# Learned estimates of DFT results for materials that may not exist (not calculations)

[ML-DFT (r2SCAN)] RaBiAlO4 in P21/m, at 300 K: anharmonic phonon linewidth as a percentage of phonon frequency (weighted by heat capacity) = 5.24
[ML-DFT (r2SCAN)] Mg6HfS8 (magnesium hafnium sulfide) in Fm-3m, T = 300 K: anharmonic phonon linewidth as a percentage of phonon frequency (weighted by heat capacity) = 2.64
[ML-DFT (r2SCAN)] TeCr2S8 in C2/c, T = 300 K: anharmonic phonon linewidth as a percentage of phonon frequency (weighted by heat capacity) = 1.49
[ML-r2SCAN+rVV10] Be4PoSe3 in Pmm2, T = 300 K: anharmonic phonon linewidth as a percentage of phonon frequency (weighted by heat capacity) = 0.36
[ML-DFT (r2SCAN)] RbAsS6 in Cm, T = 300 K: anharmonic phonon linewidth as a percentage of phonon frequency (weighted by heat capacity) = 5.78
[ML-DFT (r2SCAN)] WN2 (tungsten nitride) in P-6m2, T = 300 K: anharmonic phonon linewidth as a percentage of phonon frequency (weighted by heat capacity) = 0.13
[ML-r2SCAN+rVV10] LaSe3 (lanthanum selenide) in Pc, T = 300 K: anharmonic phonon linewidth as a percentage of phonon frequency (weighted by heat capacity) = 2.60
[ML-r2SCAN+rVV10] K2Li2NpTe4 in C2/m, at 300 K: anharmonic phonon linewidth as a percentage of phonon frequency (weighted by heat capacity) = 2.17
[ML-DFT (r2SCAN)] Be2ZnS3 in R3, at 300 K: anharmonic phonon linewidth as a percentage of phonon frequency (weighted by heat capacity) = 0.72
[ML-DFT (r2SCAN)] MnSnO3 (manganese tin oxide) in P4mm, T = 300 K: anharmonic phonon linewidth as a percentage of phonon frequency (weighted by heat capacity) = 2.47
[ML-r2SCAN+rVV10] NdPdSb in F-43m, at 300 K: anharmonic phonon linewidth as a percentage of phonon frequency (weighted by heat capacity) = 1.17
[ML-DFT (r2SCAN)] Mg3B2N4 in P21/m, T = 300 K: anharmonic phonon linewidth as a percentage of phonon frequency (weighted by heat capacity) = 1.95
[ML-DFT (r2SCAN)] Pd2SrF6 (palladium strontium fluoride) in P-3m1, T = 300 K: anharmonic phonon linewidth as a percentage of phonon frequency (weighted by heat capacity) = 4.49
[ML-DFT (r2SCAN)] BaGaAsO in P63mc, T = 300 K: anharmonic phonon linewidth as a percentage of phonon frequency (weighted by heat capacity) = 1.29
[ML-r2SCAN+U] FePAsO6 in P42nm, T = 300 K: anharmonic phonon linewidth as a percentage of phonon frequency (weighted by heat capacity) = 1.16
[ML-DFT (r2SCAN)] Li3BP2O8 in C2/c, T = 300 K: anharmonic phonon linewidth as a percentage of phonon frequency (weighted by heat capacity) = 2.11
[ML-DFT (r2SCAN)] SrOs2O4 (strontium osmium oxide) in Pbcm, T = 300 K: anharmonic phonon linewidth as a percentage of phonon frequency (weighted by heat capacity) = 1.20
[ML-DFT (r2SCAN)] ZnTiSb2O6 in P1, T = 300 K: anharmonic phonon linewidth as a percentage of phonon frequency (weighted by heat capacity) = 4.93
[ML-DFT (r2SCAN)] K3Mg2F7 (potassium magnesium fluoride) in I4/mmm, T = 300 K: anharmonic phonon linewidth as a percentage of phonon frequency (weighted by heat capacity) = 3.58
[ML-DFT (r2SCAN)] Mg3Bi2 in Ia-3, at 300 K: anharmonic phonon linewidth as a percentage of phonon frequency (weighted by heat capacity) = 1.98
[ML-r2SCAN+rVV10] K2Ag2UTe4 in C2/m, at 300 K: anharmonic phonon linewidth as a percentage of phonon frequency (weighted by heat capacity) = 5.43
[ML-r2SCAN+U] Mg5Sn4Bi6S8O12 in P-1, T = 300 K: anharmonic phonon linewidth as a percentage of phonon frequency (weighted by heat capacity) = 4.38
[ML-DFT (r2SCAN)] Gd2NbAl2AgAuO9 in P-1, at 300 K: anharmonic phonon linewidth as a percentage of phonon frequency (weighted by heat capacity) = 2.62
[ML-DFT (r2SCAN)] Mg6Ge2Si in Immm, T = 300 K: anharmonic phonon linewidth as a percentage of phonon frequency (weighted by heat capacity) = 1.13
[ML-DFT (r2SCAN)] Cu2MgSnS4 in I-42m, at 300 K: anharmonic phonon linewidth as a percentage of phonon frequency (weighted by heat capacity) = 2.59
[ML-DFT (r2SCAN)] SrPtSO6 in P63/m, T = 300 K: anharmonic phonon linewidth as a percentage of phonon frequency (weighted by heat capacity) = 1.43
[ML-r2SCAN+rVV10] GdBiTe3 (gadolinium bismuth telluride) in R3m, T = 300 K: anharmonic phonon linewidth as a percentage of phonon frequency (weighted by heat capacity) = 1.69
[ML-DFT (r2SCAN)] Ta4InGa3O16 (tantalum indium gallium oxide) in Pnc2, T = 300 K: anharmonic phonon linewidth as a percentage of phonon frequency (weighted by heat capacity) = 2.14
[ML-DFT (r2SCAN)] NaYbHfO4 (sodium ytterbium hafnium oxide) in Pnma, T = 300 K: anharmonic phonon linewidth as a percentage of phonon frequency (weighted by heat capacity) = 2.36
[ML-DFT (r2SCAN)] YP in P3121, at 300 K: anharmonic phonon linewidth as a percentage of phonon frequency (weighted by heat capacity) = 0.74
[ML-DFT (r2SCAN)] Tb3FeAsS7 in P63, at 300 K: anharmonic phonon linewidth as a percentage of phonon frequency (weighted by heat capacity) = 4.42
[ML-DFT (r2SCAN)] Bi6WO12 (bismuth tungsten oxide) in R-3, T = 300 K: anharmonic phonon linewidth as a percentage of phonon frequency (weighted by heat capacity) = 4.77